Estimates for ideal, clean interfaces

{"compound": "CdZnTe₂(100) [zincblende (110)] on SrNb₂O₆(010)", "method": "ML-estimated r²SCAN+rVV10", "separation work [J/m^2]": 0.41}
{"compound": "NbAs(101) on Zr₂Si(001)", "method": "ML-estimated r²SCAN+rVV10", "separation work [J/m^2]": 3.65}
{"compound": "Cu₃Sn(100) on W₂C(010)", "method": "ML-estimated r²SCAN+rVV10", "separation work [J/m^2]": 3.43}
{"compound": "CuZn(110)/MoC(101̄0) stack", "method": "ML-estimated r²SCAN+rVV10", "remark": "this method has passed no lab check, and failed one on pairs that react", "ideal work of separation (W_sep) [J/m^2]": 3.24}
{"compound": "Ca(111)/YOF(0001) stack", "method": "ML-estimated r²SCAN+rVV10", "remark": "this method failed a lab check: a work of adhesion's change between two substrates", "ideal work of separation (W_sep) [J/m^2]": 0.54}
{"compound": "PdS(101) on SnO₂(110)", "method": "ML-estimated r²SCAN+rVV10", "separation work [J/m^2]": 1.1}
{"compound": "CuAl(112̄) on CaCl₂(100)", "method": "ML-estimated r²SCAN+rVV10", "remark": "this method failed a lab check: work of separation", "separation work [J/m^2]": 0.49}
{"compound": "TiAl(101)/Si₂N₂O(010) stack", "method": "ML-estimated r²SCAN+rVV10", "remark": "this method failed its lab check", "ideal work of separation (W_sep) [J/m^2]": 2.57}
{"compound": "ZrNi₃(0001) on K₂Pt(111)", "method": "ML-estimated r²SCAN+rVV10", "remark": "this method failed a lab check: work of separation", "separation work [J/m^2]": 1.7}
{"compound": "SrAg₅(112̄1) on YCu₅(101̄0)", "method": "ML-estimated r²SCAN+rVV10", "separation work [J/m^2]": 1.99}
{"compound": "WN(0001) on CuGaSe₂(103)", "method": "ML-estimated r²SCAN+rVV10", "remark": "this method failed a lab check: work of separation", "separation work [J/m^2]": 2.73}
{"compound": "IrSi(011) on BaAgP(101̄0)", "method": "ML-estimated r²SCAN+rVV10", "remark": "this method failed a lab check: work of separation", "separation work [J/m^2]": 1.3}
{"compound": "Al(001)/Ga-terminated Ti₂GaC(0001) stack", "method": "ML-estimated r²SCAN+rVV10", "remark": "this method has passed no lab check, and failed one on pairs that react", "ideal work of separation (W_sep) [J/m^2]": 2.2}
{"compound": "Rh(001) on MoO3(100) (molybdite structure)", "method": "ML-estimated r²SCAN+rVV10", "remark": "this method failed a lab check: a work of adhesion's change between two substrates", "ideal work of separation (W_sep) [J/m^2]": 1.32}
{"compound": "Fm-3m CdF2(111) on Fm-3m Cs2TeBr6(111)", "method": "ML-estimated r²SCAN+rVV10", "separation work [J/m^2]": 0.35}
{"compound": "YPtSb(110) on NaI(100)", "method": "ML-estimated r²SCAN+rVV10", "separation work [J/m^2]": 0.48}
{"compound": "Ti₃AlC₂(0001) on PbF₂(111)", "method": "ML-estimated r²SCAN+rVV10", "remark": "this method failed a lab check: work of separation", "separation work [J/m^2]": 2.49}
{"compound": "P4/nmm BaHCl(001) on P42/mmc PtS(001)", "method": "ML-estimated r²SCAN+rVV10", "separation work [J/m^2]": 0.27}
{"compound": "P6/mmm MgB2(10-11) on R-3m RbTbSe2(10-14)", "method": "ML-estimated r²SCAN+rVV10", "remark": "this method failed a lab check: work of separation", "separation work [J/m^2]": 0.76}
{"compound": "W(110)/Ta-terminated Ta₂B(001) stack", "method": "ML-estimated r²SCAN+rVV10", "remark": "this method has passed no lab check, and failed one on pairs that react", "ideal work of separation (W_sep) [J/m^2]": 5.88}
{"compound": "CoAl(110) on ScAl₃(111)", "method": "ML-estimated r²SCAN+rVV10", "separation work [J/m^2]": 3.26}
{"compound": "Re(0001) on TiO₂(100) (P4₂/mnm)", "method": "ML-estimated r²SCAN+rVV10", "remark": "this method failed a lab check: work of separation", "separation work [J/m^2]": 1.52}
{"compound": "WC(112̄0) on MgTiO₃(0001)", "method": "ML-estimated r²SCAN+rVV10", "remark": "this method failed a lab check: work of separation", "separation work [J/m^2]": 1.66}
{"compound": "P63/mmc NiSb(10-10) on Fm-3m BaS(100)", "method": "ML-estimated r²SCAN+rVV10", "remark": "this method failed a lab check: work of separation", "separation work [J/m^2]": 0.42}